Surrogate-model predictions

According to ML-predicted HSE06, Ga(i) in the +1 charge state in ZrO2 [P42/nmc] (tetragonal) has a hopping barrier for long-range diffusion of 1.56 eV.
At the ML-estimated r2SCAN level, Ru_i^0 in 3C-SiC shows a migration barrier of 2.28 eV.